Al0.1875Ga0.8125N/In0.375Ga0.625N interface on a (0001) GaN substrate; ML-HSE06 + SOC (remark: this method failed a lab check); conduction band offset ΔE_c (positive if lower in Al0.1875Ga0.8125N) -1.17 eV
GaP/In0.625Ga0.375P interface on a (001) GaAs substrate; ML-HSE06 + SOC (remark: this method failed a lab check); conduction band offset ΔE_c (positive if lower in GaP) 0.01 eV
In0.5Ga0.5P/Al0.3125Ga0.6875P interface on a (001) GaAs substrate; ML-HSE06 + SOC (remark: this method failed a lab check); conduction band offset ΔE_c (positive if lower in In0.5Ga0.5P) -0.21 eV
In0.3125Al0.6875P/AlAs interface on a (001) In0.25Al0.75As substrate; ML-HSE06 + SOC (remark: this method failed a lab check); conduction band offset ΔE_c (positive if lower in In0.3125Al0.6875P) 0.15 eV
In0.8125Al0.1875P0.4375Sb0.5625/In0.6875Al0.3125As on GaAs0.25Sb0.75(001); ML-HSE06 + SOC (remark: this method failed a lab check); conduction band offset ΔE_c (positive if lower in In0.8125Al0.1875P0.4375Sb0.5625) -0.34 eV
MgS0.4375Te0.5625/In0.3125Al0.6875As on InAs(001); ML-HSE06 + SOC (remark: this method failed a lab check); conduction band offset ΔE_c (positive if lower in MgS0.4375Te0.5625) -0.62 eV
In0.375Ga0.625As/InP interface on a (001) GaAs substrate; ML-HSE06 + SOC (remark: this method failed a lab check); conduction band offset ΔE_c (positive if lower in In0.375Ga0.625As) 0.18 eV
Al0.25Ga0.75As0.75Sb0.25/Al0.875Ga0.125Sb interface on a (001) InAs substrate; ML-HSE06 + SOC (remark: this method failed a lab check); conduction band offset ΔE_c (positive if lower in Al0.25Ga0.75As0.75Sb0.25) 0.82 eV
In0.5625Ga0.4375As/GaSb interface on a (001) InSb substrate; ML-HSE06 + SOC (remark: this method failed a lab check); conduction band offset ΔE_c (positive if lower in In0.5625Ga0.4375As) 0.74 eV
In0.5Ga0.5P/In0.375Ga0.625As on GaAs(110); ML-HSE06 + SOC (remark: this method failed a lab check); conduction band offset ΔE_c (positive if lower in In0.5Ga0.5P) -0.45 eV
GaAs0.875P0.125/In0.125Al0.1875Ga0.6875As0.8125P0.1875 interface on a (001) In0.375Al0.625As substrate; ML-HSE06 + SOC (remark: this method failed a lab check); conduction band offset ΔE_c (positive if lower in GaAs0.875P0.125) 0.11 eV
Ge0.875Sn0.125/Si0.21875Ge0.6875Sn0.09375 on Ge(110); ML-HSE06 + SOC (remark: this method failed a lab check); conduction band offset ΔE_c (positive if lower in Ge0.875Sn0.125) 0.15 eV
InP/ZnS0.1875Se0.8125 interface on a (001) GaAs substrate; ML-HSE06 + SOC (remark: this method failed a lab check); conduction band offset ΔE_c (positive if lower in InP) 0.35 eV
InAs/Al0.6875Ga0.3125As interface on a (001) Zn0.375Cd0.625Se substrate; ML-HSE06 + SOC (remark: this method failed a lab check); conduction band offset ΔE_c (positive if lower in InAs) 0.91 eV
CdS0.5625Se0.3125Te0.125/Al0.4375Ga0.5625As0.75P0.25 interface on a (001) InP substrate; ML-HSE06 + SOC (remark: this method failed a lab check); conduction band offset ΔE_c (positive if lower in CdS0.5625Se0.3125Te0.125) 0.71 eV
In0.0625Al0.25Ga0.6875As0.125P0.875/In0.3125Al0.5625Ga0.125P on GaP(110); ML-HSE06 + SOC (remark: this method failed a lab check); conduction band offset ΔE_c (positive if lower in In0.0625Al0.25Ga0.6875As0.125P0.875) -0.33 eV